A fitted model's guesses for real and hypothetical materials (not first-principles results).

## Gd6MnO12 (space group R-3), (10-10) surface
ML-r²SCAN results
γ_surf: 1.08 J m⁻²